Estimates, from a fitted model

For each compound: ML-estimated highest phonon frequency [wavenumbers]; ML-estimated Debye temperature [K]
NB2 = 1521, 1154
Ga2Ge0.18O2.82 = 794, 503
CsLuZrO4 = 734, 346
Cd6Hg4STe9 = 250, 147
Rh2W3O12 = 979, 314
Ta2O2Cl3 = 758, 234
AlCa2SbO6 = 820, 664
Ba0.45Sr0.55MoO4 = 900, 320